# ML estimates for possibly hypothetical materials

When Co$_{5}$Li$_{2}$B$_{4}$ (Fmmm, orthorhombic) is calculated with ML-r²SCAN, the shear modulus is 94 GPa.